Rough figures, taken from calculations and perturbed at random

Crystal, Space group, Case, Method, Remark, Result
monoclinic HfO2, P21/c, C on O's site next to S on O's site, approximate HSE06, a level of C_O–S_O may be missing, charge-state transition level (+/0) referenced to the VBM 3.57 eV
4H-SiC, P63mc, phosphorus atom occupying a carbon lattice site paired with a chlorine atom occupying a carbon lattice site, approximate HSE06, -, binding energy of the complex (positive means attraction) for Cl_C^- + P_C^+ + e⁻ -> (Cl_C–P_C)^- 0.2 eV
fluorite CaF2, -, yttrium atom occupying a calcium lattice site paired with a lanthanum atom occupying a calcium lattice site, approximate HSE06, -, binding energy of the complex (positive means attraction) for La_Ca^+ + Y_Ca^+ -> (La_Ca–Y_Ca)^2+ -0.63 eV
tetragonal GeO2, P42/mnm, "migration of the S_O–V_O pair, rutile, q=0", approximate r2SCAN, -, 3D migration energy barrier Em 3.46 eV
monoclinic HfZrO4, Pc, "tantalum atom occupying a hafnium lattice site paired with a strontium atom occupying a hafnium lattice site, ordered alloy phase", approximate HSE06, some electrons of Sr_Hf–Ta_Hf(-5) may be the host's own; Sr_Hf–Ta_Hf(-5) may not be converged; Sr_Hf–Ta_Hf(-6) can rearrange into a lower defect; some electrons of Sr_Hf–Ta_Hf(-6) may be the host's own; Sr_Hf–Ta_Hf(-6) may not be converged, charge-state transition level (5-/6-) referenced to the VBM 5.14 eV
wurtzite AlN, P63mc, Ge on Al's site next to Sc on Al's site, approximate HSE06, -, binding energy of the complex (positive means attraction) for Fermi level at the valence band maximum -0.02 eV
ZrO2, P21/c, "Ti migration by the interstitial mechanism, monoclinic, charge +2", approximate HSE06, "If the spin changes on the way, to 2 unpaired electrons, the barrier in HSE06 could be as low as 2.35 eV", migration energy (Em) parallel to [1 0 1] 2.94 eV
alpha-Al2O3, -, magnesium atom occupying an aluminum lattice site paired with a germanium atom occupying an aluminum lattice site, approximate HSE06, -, binding energy of the complex (positive means attraction) for Fermi level at the valence band maximum -0.39 eV
zinc-blende InP, F-43m, Sn on In's site next to a vacancy of P, approximate HSE06, -, binding energy of the complex (positive means attraction) for Sn_In^+ + V_P^+ -> (Sn_In–V_P)^2+ 0.26 eV
wurtzite GaN, P63mc, Al on Ga's site next to Mg on Ga's site, approximate HSE06, -, binding energy of the complex (positive means attraction) for Al_Ga^0 + Mg_Ga^0 -> (Al_Ga–Mg_Ga)^0 -0.14 eV